compound, space group, system, method, work function Φ [eV]
Mn4Te5S, C2/m, (100) surface, ML-r²SCAN+rVV10, 5.1